These calculated values have been blurred a little, so none is exact

Crystal & Symmetry & System & Method & Remark & Result \\
\hline
alpha-Al$_{2}$O$_{3}$ & - & Ca$_{Al}$-C$_{Al}$ complex & approximate HSE & C_Al–Ca_Al(-6) can rearrange into a lower defect; C_Al–Ca_Al(-6) has rearranged away from the named sites; the host may rearrange around C_Al–Ca_Al(-6); C_Al–Ca_Al(-6) may not be converged; the host may rearrange around C_Al(-3) & binding energy (positive if they attract) (Fermi level at the conduction band's bottom) 0.55 eV \\
diamond-cubic Ge & Fd-3m & B on Ge's site next to P on Ge's site & approximate HSE & - & binding energy (positive if they attract) (Fermi level at the conduction band's bottom) -0.14 eV \\
HfZrO$_{4}$ & Pc & V$_{O}$-N$_{O}$ complex, compositionally ordered alloy & approximate HSE & a level of N_O–v_O may be missing & binding energy (positive if they attract) (Fermi level at mid-gap) 0.25 eV \\
monoclinic HfO$_{2}$ & P2$_{1}$/c & V$_{O}$-C$_{O}$ complex & approximate HSE & - & binding energy (positive if they attract) (C_O(-2) + v_O(0) → C_O–v_O(-2)) 0.32 eV \\
beta-Ga$_{2}$O$_{3}$ & - & Hf$_{Ga}$-Fe$_{Ga}$ complex & approximate HSE & - & binding energy (positive if they attract) (Fe_Ga(0) + Hf_Ga(+1) → Fe_Ga–Hf_Ga(+1)) 0.41 eV \\
quartz (SiO$_{2}$) & P3$_{2}$21 & C$_{O}$-Al$_{Si}$ complex & approximate HSE & Al_Si–C_O(0) has rearranged away from the named sites & binding energy (positive if they attract) (between neutral defects) 2.55 eV \\
diamond cubic Si & - & C$_{i}$-P$_{Si}$ complex & approximate HSE & - & binding energy (positive if they attract) (Fermi level at the conduction band's bottom) 1.01 eV \\
cubic In$_{2}$O$_{3}$ & - & V$_{O}$-V$_{In}$ complex & approximate HSE & - & binding energy (positive if they attract) (v_In(-3) + v_O(+2) → v_In–v_O(-1)) 2.78 eV \\
wurtzite ZnO & P63mc & Ga on Zn's site next to a vacancy of Zn & approximate HSE & - & binding energy (positive if they attract) (Ga_Zn(+1) + v_Zn(0) → Ga_Zn–v_Zn(+1)) 0.63 eV \\